Estimated by a model fitted to DFT

At the estimated HSE06 level, the Bi–vacancy complex (Bi$_{C}$–Vac$_{Si}$) in 4H-silicon carbide in P6$_3$mc, No. 186 (remark: shallow levels aren't counted) shows a trap level E$_t$ − E$_v$ (+/0) of 0.96 eV.
According to surrogate HSE06, the As–Y complex (As$_{N}$–Y$_{Ga}$) in GaN (gallium nitride) (remark: shallow levels aren't counted) has a trap level E$_t$ − E$_v$ (4+/2+) of 0.02 eV.
At the surrogate HSE06 level, the Y–Zr complex (Y$_{Ge}$–Zr$_{Ge}$) in hexagonal germanium dioxide (remark: shallow levels aren't counted) shows a trap level E$_t$ − E$_v$ (0/-) of 2.12 eV.
At the surrogate HSE06 level, the Sn–Mn complex (Sn$_{Hf}$–Mn$_{i}$) in m-hafnium oxide (remark: shallow levels aren't counted) shows a trap level E$_t$ − E$_v$ (2+/+) of 2.74 eV.
According to surrogate HSE06, the O–Cr complex (O$_{Se}$–Cr$_{i}$) in 2H-tungsten diselenide in P6$_3$/mmc, No. 194 (remark: shallow levels aren't counted) has a trap level E$_t$ − E$_v$ (+/0) of 1.25 eV.
According to surrogate HSE06, P on O's site next to interstitial H in cubic Sc2O3 in Ia-3 (remark: shallow levels aren't counted) has a trap level E$_t$ − E$_v$ (0/2-) of 4.55 eV.
At the ML-HSE06 level, the Nb–Fe complex (Nb$_{Mo}$–Fe$_{i}$) in molybdenite (molybdenum disulfide) in P6$_3$/mmc, No. 194 (remark: shallow levels aren't counted) shows a trap level E$_t$ − E$_v$ (+/0) of 0.84 eV.
At the ML-predicted HSE06 level, the Be–F complex (Be$_{W}$–F$_{S}$) in tungstenite (tungsten disulfide) in P6$_3$/mmc, No. 194 (remark: shallow levels aren't counted) shows a trap level E$_t$ − E$_v$ (0/-) of 0.16 eV.
According to ML-estimated HSE06, Nb on In's site next to a vacancy of In in bixbyite In2O3 in Ia-3 (remark: shallow levels aren't counted) has a trap level E$_t$ − E$_v$ (3+/2+) of 0.14 eV.
According to ML-HSE06, the Mg–Ti complex (Mg$_{Si}$–Ti$_{Si}$) in HfSiO$_4$ (hafnium silicate) in I4$_1$/amd, No. 141 (remark: shallow levels aren't counted) has a trap level E$_t$ − E$_v$ (2+/+) of 0.13 eV.
At the estimated HSE06 level, the As–Ni complex (As$_{Al}$–Ni$_{Al}$) in alpha-alumina (remark: shallow levels aren't counted) shows a trap level E$_t$ − E$_v$ (3-/4-) of 7.05 eV.
According to ML-predicted HSE06, the C–Te complex (C$_{O}$–Te$_{O}$) in alpha-tin monoxide (remark: shallow levels aren't counted) has a trap level E$_t$ − E$_v$ (+/0) of 0.24 eV.
At the surrogate HSE06 level, the Sr–F complex (Sr$_{Ge}$–F$_{i}$) in Ge (germanium) (remark: shallow levels aren't counted) shows a trap level E$_t$ − E$_v$ (+/-) of 0.17 eV.
At the estimated HSE06 level, the In–P complex (In$_{B}$–P$_{B}$) in cubic boron arsenide (remark: shallow levels aren't counted) shows a trap level E$_t$ − E$_v$ (2+/+) of 0.96 eV.
At the ML-HSE06 level, the N–N complex (N$_{As}$–N$_{i}$) in AlAs (aluminum arsenide) (remark: shallow levels aren't counted) shows a trap level E$_t$ − E$_v$ (+/0) of 0.65 eV.
According to surrogate HSE06, the Mn–N complex (Mn$_{Sn}$–N$_{O}$) in rutile tin dioxide in P4$_2$/mnm, No. 136 (remark: shallow levels aren't counted) has a trap level E$_t$ − E$_v$ (+/0) of 1.17 eV.
According to ML-HSE06, the C–W complex (C$_{Zr}$–W$_{Zr}$) in monoclinic zirconia in P2$_1$/c, No. 14 (remark: shallow levels aren't counted) has a trap level E$_t$ − E$_v$ (3+/2+) of 0.42 eV.
According to ML-predicted HSE06, the Be–La complex (Be$_{Zr}$–La$_{Hf}$) in HfZrO$_4$ (HZO) in Pc, No. 7 (an ordered alloy) (remark: shallow levels aren't counted) has a trap level E$_t$ − E$_v$ (-/3-) of 1.88 eV.
According to ML-HSE06, the Ge–Sn complex (Ge$_{Zn}$–Sn$_{Zn}$) in ZnO (zinc oxide) (remark: shallow levels aren't counted) has a trap level E$_t$ − E$_v$ (2+/+) of 2.45 eV.
At the ML-HSE06 level, the N–vacancy complex (N$_{Si}$–Vac$_{Ge}$) in zinc blende SiGe in F$\bar{4}$3m, No. 216 (an ordered alloy) (remark: shallow levels aren't counted) shows a trap level E$_t$ − E$_v$ (0/-) of 0.37 eV.